Estimated by a model fitted to DFT

ML-HSE06 predicts that Cd on Hf's site next to Zr on Hf's site in monoclinic HfO2 (space group P21/c) has a binding energy (positive means attraction) for neutral defects of 0.07 eV.
estimated HSE06 predicts that the Mn<sub>Al</sub>–Cu<sub>i</sub> complex in alpha-Al<sub>2</sub>O<sub>3</sub> (remark: shallow levels aren't counted) has a (4+/3+) level relative to the valence band maximum of 0.06 eV.
estimated HSE06 gives the Cu<sub>In</sub>–Si<sub>In</sub> complex in bixbyite In<sub>2</sub>O<sub>3</sub> a binding energy (positive means attraction) for neutral defects of 2.16 eV.
ML-predicted HSE06 gives the Be<sub>i</sub>–F<sub>i</sub> complex in cuprite (Cu<sub>2</sub>O) a binding energy (positive means attraction) for Fermi level at the valence band maximum of 1.2 eV.
surrogate HSE06 predicts that the Li<sub>Mg</sub>–Cr<sub>i</sub> complex in MgO has a binding energy (positive means attraction) for Fermi level at the valence band maximum of 1.49 eV.
ML-predicted HSE06 gives the C<sub>O</sub>–P<sub>O</sub> complex in beta-Ga<sub>2</sub>O<sub>3</sub> (space group C2/m, No. 12) (remark: shallow levels aren't counted) a (7+/5+) level's depth below the conduction band minimum of 3.28 eV.
ML-HSE06 gives the B<sub>C</sub>–Si<sub>C</sub> complex in diamond (C) a binding energy (positive means attraction) for B<sub>C</sub> (q = -1) + Si<sub>C</sub> (q = 0) + 2 h⁺ -> (B<sub>C</sub>–Si<sub>C</sub>) (q = +1) of 0.58 eV.
estimated r2SCAN gives V<sub>Ti</sub>-mediated As<sub>Ti</sub> diffusion in TiN a migration barrier of 3.5 eV.
estimated HSE06 predicts that Nb on Mo's site next to Si on Mo's site in 2H-MoS2 (space group P63/mmc) has a binding energy (positive means attraction) for Nb<sub>Mo</sub> (q = -1) + Si<sub>Mo</sub> (q = -2) -> (Nb<sub>Mo</sub>–Si<sub>Mo</sub>) (q = -3) of -0.86 eV.
ML-estimated HSE06 predicts that the Ge<sub>Ti</sub>–Cl<sub>i</sub> complex in rutile TiO<sub>2</sub> has a binding energy (positive means attraction) for neutral defects of 0.06 eV.
estimated HSE06 gives N on Si's site next to O on Si's site in 3C-SiC (space group F-43m) a binding energy (positive means attraction) for N<sub>Si</sub> (q = +1) + O<sub>Si</sub> (q = 0) -> (N<sub>Si</sub>–O<sub>Si</sub>) (q = +1) of 1.1 eV.
estimated HSE06 gives the Zr<sub>Zn</sub>–Li<sub>i</sub> complex in ZnO a binding energy (positive means attraction) for Zr<sub>Zn</sub> (q = +2) + Li<sub>i</sub> (q = +1) -> (Zr<sub>Zn</sub>–Li<sub>i</sub>) (q = +3) of -0.95 eV.